Approximate values from a learned model for materials that may not exist.

Within ML-HSE06, Eu1 Ni2 P2 (space group I4/mmm) is found to have a predicted electronic band gap of 0.00 eV.
Within ML-r2SCAN, Cu3 Te1 Zn6 (space group P2/m) is found to have a predicted electronic band gap of 0.00 eV.
Within ML-r2SCAN, Ir on H-terminated diamond (100) is found to have an interfacial energy γ of 3.09 J m⁻².
Al1 Au4 Ba8 Rh3 (space group Pm$\bar{3}$m) was studied in ML-r2SCAN, where its predicted electronic band gap equals 0.00 eV.
Within ML-r²SCAN+rVV10, Fe (110) bonded to Pt$_{2}$Si (112) (remark: this method failed a lab check) is found to have a work of separation (WoS) of 4.06 J m⁻².
ruthenium in molybdenum at 500 K was studied in ML-r2SCAN, where its ΔG$_{seg}$ at grain boundaries equals -0.98 eV.
Within ML-r2SCAN, Cl4 Mn1 Sn1 (space group P4/nmm) is found to have an ε$_{∞}$ (r2SCAN) of 4.07.
Within ML-r2SCAN, the (0001) surface of La2Mn2Zn15 (space group R-3m) is found to have a work function φ of 3.70 eV.